crystal  space group  system  functional  remark  result
melt-quenched amorphous Fe81Mo7P12  -  -  ML-r2SCAN  a learned potential made the glass  formation energy 0.02 eV/atom
GaAs0.875P0.125/Al0.375Ga0.625As0.9375Sb0.0625 on InP(001)  -  -  ML-HSE06 + spin-orbit coupling  this method failed a lab check  hole barrier from the first layer into the second 0.14 eV
Ti9In3Te2Pd2  #65  -  ML-PBEsol  -  shear modulus 47.5 GPa
HfTi3Sn4S12O4  #9  -  ML-r2SCAN+U and HSE06  -  static permittivity 20.8
BaAu3Si2  #12  -  ML-r2SCAN  -  shear modulus 27.3 GPa
Sr2Ag  #139  Ag_Sr + Sr_Ag antisite pair, charge: 0  ML-r2SCAN+rVV10  -  energy to exchange two nearby atoms 2.11 eV
Se12O32N  #38  -  ML-r2SCAN  -  shear modulus 13.5 GPa
glassy (Sc2O3)0.286(SrO)0.544(La2O3)0.075(SiO2)0.095  -  -  an ML model of a learned potential  -  density 4.26 g/cm³
(103) TaNb6PdSe surface  #129  -  ML-rev-vdW-DF2  -  surface energy 2.07 J/m²
monolayer WSe2 on 1T-TaS2  -  -  ML-r2SCAN+rVV10  -  unrelaxed work of separation 0.33 J/m²
SrPd4Sn2  #140  -  ML-r2SCAN  -  estimated band gap 0.00 eV
Ca2LaTaO6  #2  -  ML-HSE06  -  electronic permittivity 3.84